Approximate values: calculated results with some random noise added.

Here the segregation energy (from the interior of In0.5Ga0.5As) for Se substituting for As or P at the In<sub>0.5</sub>Ga<sub>0.5</sub>As/InP(001) interface (1.43·10¹⁴ at./cm²) is given by approximate DFT-HSE06 as 0.0 eV.
The approximate DFT-r2SCAN functional places the segregation energy (from the interior of Ge) for the Ge/Si(001) heterojunction with Cu incorporated interstitially at the interface (0.84·10¹⁴ at./cm²) (remark: another sort of site lies lower) at about -0.56 eV.
Here the segregation energy (from the interior of Ge) for P_Ge or P_Si at the Ge/Si(111) interface (1.95·10¹⁴ at./cm²) is given by approximate DFT-r2SCAN as about -0.3 eV.
The approximate DFT-r2SCAN segregation energy (from the interior of AlN) for P replacing N at the interface between AlN and the GaN(0001) substrate (0.71·10¹⁴ at./cm²) is -1.36 eV.
With exchange and correlation described by approximate DFT-HSE06, the segregation energy (from the interior of InP) for Te in place of As or P at the interface of In0.5Ga0.5As on InP(001) (1.43×10¹⁴ per cm²) is about -0.15 eV.
Note that the approximate DFT-r2SCAN segregation energy (from the interior of Si) for substitutional N on Ge or Si sites at the Si/Si<sub>0.75</sub>Ge<sub>0.25</sub>(001) heterointerface (0.83·10¹⁴ at./cm²) (remark: another sort of site lies lower; the alloy is an ordered stand-in; a nearly equal site gives another shift) is about -0.12 eV.
According to approximate DFT-HSE06, the segregation energy (from the interior of Si) for Be in place of Ge or Si at the interface of Si0.75Ge0.25 on Si(110) (1.19×10¹⁴ per cm²) (remark: the alloy is an ordered stand-in) equals -0.33 eV.
The table lists the approximate DFT-HSE06 segregation energy (from the interior of Si0.5Ge0.5) for interstitial H at the Si<sub>0.5</sub>Ge<sub>0.5</sub>/Si(110) interface (1.19·10¹⁴ at./cm²) (remark: the alloy is an ordered stand-in) as 0.1 eV.
For the segregation energy (from the interior of Si0.25Ge0.75) for substitutional C on Ge or Si sites at the Ge/Si<sub>0.25</sub>Ge<sub>0.75</sub>(001) interface (1.59·10¹⁴ at./cm²) (remark: the alloy is an ordered stand-in), the approximate DFT-HSE06 value is 0.0 eV.
The approximate DFT-r2SCAN result for the segregation energy (from the interior of Ge) of Se in place of Ge or Si at the interface of Ge on Si(110) (1.59×10¹⁴ per cm²) is 0.0 eV.
Evaluating the segregation energy (from the interior of Ge) for substitutional In on the Ge site at the GaAs/Ge(001) interface (1.55·10¹⁴ at./cm²) with approximate DFT-HSE06 gives -0.74 eV.
[approximate DFT-r2SCAN] The segregation energy (from the interior of Si0.75Ge0.25) for interstitial Cu at the Si<sub>0.75</sub>Ge<sub>0.25</sub>/Si(110) interface (1.19·10¹⁴ at./cm²) (remark: the alloy is an ordered stand-in) is about -0.06 eV.
Approximate DFT-r2SCAN segregation energy (from the interior of AlN) for Fe substituting for Al or Ga at the AlN/GaN(0001) interface (2.85·10¹⁴ at./cm²): -0.02 eV.
If approximate DFT-r2SCAN is used for B substituting for Ga or In at the In<sub>0.25</sub>Ga<sub>0.75</sub>N/GaN(0001) interface (2.85·10¹⁴ at./cm²), the resulting segregation energy (from the interior of GaN) is -0.6 eV.
Approximate DFT-HSE06 | Te replacing Ge or Si at the interface between Si<sub>0.5</sub>Ge<sub>0.5</sub> and the Si(110) substrate (1.19·10¹⁴ at./cm²) (remark: the alloy is an ordered stand-in) | segregation energy (from the interior of Si) | about -0.1 eV
